Learned estimates of DFT results for real and hypothetical materials

Formula, Space group, Theory, ρ(300 K) [μΩ·cm]
MgRh5As3, Cmcm, ML-r²SCAN, 88
SrMg2Si2, I4/mmm, ML-PBEsol, 40.1
AuPd3Fe, #87, ML-PBEsol, 6.1
Co3Ag2Pr, #3, ML-r²SCAN, 31.4